Formula	Symmetry	Case	Functional	Remark	Result
Hg(IO3)2	P21/c	interstitial Hg, in the growth that favours it most	ML-r2SCAN with HSE06 band edges	further charges may be stable	formation energy with Fermi level in mid gap 1.93 eV
ZrRu/ZnO(000-1)	-	-	ML-r2SCAN with HSE06 band edges	this method failed a lab check	electron barrier 0.19 eV
Y2HfIr4Ga3	P-4m2	-	ML-DFT (r2SCAN)	-	shear modulus 36.3 GPa
Be31ZnC16	I-43m	point defect H_{i}	an ML model of the study of a defect (r2SCAN, against HSE06's band edges)	further charges may be stable	defect's formation energy in mid-gap, under the growth that favours it 2.88 eV
R-3m NaYS2(10-11) on Fm-3m KBr(100)	-	-	ML-r2SCAN+rVV10	this method failed a lab check	work of separation 0.37 J/m²
ScSe2	C2/m	temperature: 300	ML-DFT (r2SCAN)	-	mean lattice thermal conductivity with one isotope of each element at 300 K by the Boltzmann equation in r2SCAN 5.2 W/(m K)
BiHP4O12	P1	-	ML-DFT (r2SCAN)	-	electronic permittivity by r2SCAN 2.85
Ta2N(0001)/MgO(100) interface	-	-	ML-r2SCAN+rVV10 with HSE06 band edges	this method failed a lab check	electron barrier 2.38 eV
MnAl/a-Al2O3 interface	-	-	ML-DFT (r2SCAN)	a learned potential made the glass	unrelaxed work of separation 1.43 J/m²
(1 1 0) Ba5GeO4Br6 surface	C2/c	from the bulk band edges	ML-hybrid DFT (HSE06)	-	ionization potential 6.89 eV
In0.1875Ga0.8125As0.6875P0.3125/GaAs on GaP0.875Sb0.125(001)	-	-	ML-HSE06 + spin-orbit coupling	this method failed a lab check	electron barrier from the first layer into the second 0.04 eV
Ti5SnP4	Immm	-	ML-r2SCAN+rVV10	-	predicted band gap 0.00 eV
CsV(SO4)2	P-3	-	ML-DFT (r2SCAN)	-	predicted band gap 0.89 eV
amorphous Si0.82Mg0.18O1.82	-	-	ML-hybrid DFT (HSE06)	a learned potential made the glass	predicted gap with tail states 5.70 eV
Al6In2NiIr5	P63/mmc	-	ML-DFT (r2SCAN)	-	predicted band gap 0.00 eV
Pd(001)/TeO2(100)	-	-	ML-r2SCAN+rVV10 with HSE06 band edges	-	electron barrier 2.12 eV